Values estimated by a neural network for possibly hypothetical materials (not calculations).

At the ML-r2SCAN+rVV10 with HSE06 band edges level, a Ta$_3$N$_5$(110)/LiCl(100) heterostructure shows a valence offset (film less substrate) of 1.96 eV.
At the ML-r2SCAN meta-GGA level, the (112) face of Al$_4$Mn$_3$Nb [P4/mmm] shows an adsorption energy of F by r2SCAN of -1.67 eV.
At the ML-r2SCAN+rVV10 with HSE06 band edges level, Ni(001) deposited on spinel-type MgGa$_2$O$_4$(001) shows an electron barrier of 1.57 eV.
According to ML-r2SCAN meta-GGA, amorphous Cu43Te32Zr25 (remark: a learned potential made the glass) has a density of 6.98 g/cm³.
At the ML-HSE06 hybrid DFT level, Au$_2$FeO$_4$ [P$\bar{1}$] shows an electronic permittivity of 9.3.
At the ML-r2SCAN meta-GGA level, LaIn$_4$B$_3$Pd$_5$ [P$\bar{4}$m2] shows a bulk modulus of 120 GPa.
At the ML-r2SCANh level, KBi(SO$_4$)$_2$ [R32] (remark: without LO-TO splitting) shows a top optical phonon of 1254 cm⁻¹.
According to ML-r2SCAN+rVV10, 1L Bi$_2$Te$_3$ on an Ag(100) electrode has a unrelaxed work of separation of 0.82 J/m².
According to ML-HSE06 hybrid DFT, Ga–Si–Se glass (9 at.% Ga, 16 at.% Si and 75 at.% Se) (remark: a learned potential made the glass) has a predicted gap without tail states of 2.28 eV.
At the ML-r2SCAN meta-GGA level, the (0001) face of Pb$_2$CuMnS$_6$ [R3] shows a surface energy of 0.19 J/m².
At the ML-HSE06 hybrid DFT level, Sr$_2$ZrSnSi$_2$O$_{10}$ [P2$_1$/c] (remark: without LO-TO splitting) shows a top optical phonon of 1014 cm⁻¹.
At the ML-r2SCAN meta-GGA level, the (001) face of Bi$_3$O$_4$Cl [P2$_1$/m] shows a surface energy of 0.19 J/m².
According to ML-HSE06 + SOC, the Si$_{0.3125}$Ge$_{0.6875}$–GaAs$_{0.4375}$P$_{0.5625}$ heterointerface (substrate: GaAs(110)) (remark: this method failed a lab check) has an electron barrier from the first layer into the second of 0.24 eV.
According to ML-r2SCAN meta-GGA, MgZr$_5$Ru$_6$ [Immm] has a plasma frequency of 4.68 eV.
At the ML-HSE06 hybrid DFT level, Pr$_2$CoP$_3$ [P$\bar{6}$m2] (remark: 4f levels left out) shows a predicted band gap of 0.00 eV.
According to ML-r2SCAN meta-GGA, W3Cr4Mn [Im-3m] has a predicted band gap of 0.00 eV.
According to ML-HSE06 hybrid DFT, the (001) face of Ba$_{10}$Cu$_7$Si$_{15}$O$_{47}$ [P4/nmm] (from the bulk band edges) has an ionization potential of 5.32 eV.
At the ML-r2SCAN meta-GGA level, Na$_2$Sb$_4$O$_{11}$ [C2/m] (remark: without LO-TO splitting) shows a top optical phonon of 857 cm⁻¹.
According to ML-r2SCAN+rVV10, K$_6$Zn$_3$Sn$_3$Te$_4$S$_8$ [I$\bar{4}$2m] has a hole mass of 1.28 m_e.
According to ML-r2SCAN with hybrid band edges, Al$_2$Ge$_2$O$_7$/1L MoS$_2$ (remark: a learned potential made the glass; this method failed a lab check) has an electron barrier of 1.11 eV.
According to ML-r2SCAN on a learned potential's paths, As interstitial migration in Pt$_{16}$As$_7$ [I$\bar{4}$3m] (path: the easiest) has a migration barrier of 0.72 eV.
At the ML-HSE06 hybrid DFT level, NiV$_3$O$_6$ [P1] shows an electronic permittivity of 6.50.
At the ML-HSE06 hybrid DFT level, Li(H2S)(SH) [C2/m] shows a predicted band gap of 5.06 eV.
At the ML-r2SCAN+rVV10 with HSE06 band edges level, a SrBr$_2$(110)/AlInAs$_2$(001) [zincblende (100)] heterostructure shows a valence offset (film less substrate) of -2.44 eV.